Estimated by a model fitted to DFT

We ran ML-estimated r2SCAN+rVV10 on Pm-3m BaSnO3(100) on Pnma LaYO3(001) and found that its interfacial work of separation is 1.88 J m⁻². We ran ML-estimated r2SCAN+rVV10 on tetragonal NbPd₃(112) deposited on fcc Pd(100) and found that its interfacial work of separation is 4.21 J m⁻².